Surrogate-model predictions

Migration of the S_Si–Vac_Si pair in 4H-carborundum (P6₃mc, #186) (singly negative) was studied in surrogate r²SCAN, where its migration barrier equals 4.28 eV.
Within estimated HSE06, the Sc_Hf-I_O associate in o-hafnium(IV) oxide (Pca2₁, #29) is found to have an E_bind for I_O⁺³ + Sc_Hf⁺¹ ⇌ (I_O–Sc_Hf)⁺⁴ (energy cost of separating the pair) of 1.69 eV.